All results below come from a machine-learned surrogate that estimates what the named method would give; none is a calculation or measurement. Some random noise has been added.

The estimated HSE06 value of the binding energy Eb (positive means attraction) for neutral pair from neutral constituents for the vacancy–aluminum complex (V_Si–Al_i) in zincblende SiGe (ordered alloy) is 4.33 eV.
Q: What is the estimated HSE06 pairing energy (neutral defects, isolated defects minus complex) for interstitial Pt next to interstitial S in diamond-cubic Ge (Fd-3m)? A: about 0.61 eV.
For a system consisting of the GaPV cluster in Si, the estimated HSE06 total complex binding energy (summed formation energies of the neutral constituents minus that of the neutral cluster) is 3.2 eV.
If you need the Eb for neutral pair from neutral constituents (energy released on pairing) for W at an interstitial site neighboring Cd at a substitutional site in Si, estimated HSE06 gives about 2.0 eV.
Method: estimated HSE06; property: binding energy (energy cost of separating the pair) for neutral defects; structure: the tin-rhenium pair (SnSi–ReSi) in zinc blende SiGe (ordered alloy); value: 0.24 eV.
